Estimates for ideal, clean interfaces

Calculations on Fm-3m Al(110) on Pmn21 Cu2MgSiSe4(010) with ML-estimated r²SCAN+rVV10 (remark: this method failed a lab check: work of separation) yield an interface separation energy of 0.8 J/m².
Calculations on V3Sn(110) (Pm-3n) on top of Ni2Ge(100) (Pnma) with ML-estimated r²SCAN+rVV10 yield an interface separation energy of 4.5 J/m².